{"formula": "crystalline AuRu in contact with HfO2", "xc": "ML-r2SCAN meta-GGA", "remark": "a learned potential made the glass", "unrelaxed work of separation [J/m²]": 1.08}
{"formula": "crystalline SrTa in contact with ZrO2, interfacial oxygen 2 nm⁻²", "xc": "ML-r2SCAN meta-GGA", "remark": "a learned potential made the glass", "unrelaxed work of separation [J/m²]": 3.57}
{"formula": "crystalline ZrNbSn2 on amorphous HfO2 with 4.5 O/nm² between them", "xc": "ML-r2SCAN meta-GGA", "remark": "a learned potential made the glass", "unrelaxed work of separation [J/m²]": 3.06}
{"formula": "WTa in contact with ZrO2", "xc": "ML-r2SCAN meta-GGA", "remark": "a learned potential made the glass", "unrelaxed work of separation [J/m²]": 3.57}
{"formula": "SbHf in contact with SiO2", "xc": "ML-r2SCAN meta-GGA", "remark": "a learned potential made the glass", "unrelaxed work of separation [J/m²]": 0.33}
{"formula": "AlTa on amorphous HfO2", "xc": "ML-r2SCAN meta-GGA", "remark": "a learned potential made the glass", "unrelaxed work of separation [J/m²]": 2.23}
{"formula": "AuMo in contact with ZrO2", "xc": "ML-r2SCAN meta-GGA", "remark": "a learned potential made the glass", "unrelaxed work of separation [J/m²]": 1.28}
{"formula": "largely disordered CaPt in contact with HfO2, interfacial oxygen 2 nm⁻²", "xc": "ML-r2SCAN meta-GGA", "remark": "a learned potential made the glass", "unrelaxed work of separation [J/m²]": 3.46}
{"formula": "largely disordered AlBe in contact with Al2O3", "xc": "ML-r2SCAN meta-GGA", "remark": "a learned potential made the glass", "unrelaxed work of separation [J/m²]": 2.07}
{"formula": "CrSb in contact with Al2O3", "xc": "ML-r2SCAN meta-GGA", "remark": "a learned potential made the glass", "unrelaxed work of separation [J/m²]": 0.27}
{"formula": "crystalline Ta3TcC4 in contact with ZrO2, interfacial oxygen 4.5 nm⁻²", "xc": "ML-r2SCAN meta-GGA", "remark": "a learned potential made the glass", "unrelaxed work of separation [J/m²]": 3.44}
{"formula": "CdW in contact with HfSiO4", "xc": "ML-r2SCAN meta-GGA", "remark": "a learned potential made the glass", "unrelaxed work of separation [J/m²]": 0.46}
{"formula": "Pd3Be in contact with Al2O3, interfacial oxygen 4.5 nm⁻²", "xc": "ML-r2SCAN meta-GGA", "remark": "a learned potential made the glass", "unrelaxed work of separation [J/m²]": 2.71}
{"formula": "crystalline Ta3HfC4 in contact with HfO2, interfacial oxygen 4.5 nm⁻²", "xc": "ML-r2SCAN meta-GGA", "remark": "a learned potential made the glass", "unrelaxed work of separation [J/m²]": 3.33}
{"formula": "Ti3Mg in contact with HfO2", "xc": "ML-r2SCAN meta-GGA", "remark": "a learned potential made the glass", "unrelaxed work of separation [J/m²]": 3.10}
{"formula": "largely disordered RhMg on amorphous HfO2", "xc": "ML-r2SCAN meta-GGA", "remark": "a learned potential made the glass", "unrelaxed work of separation [J/m²]": 3.36}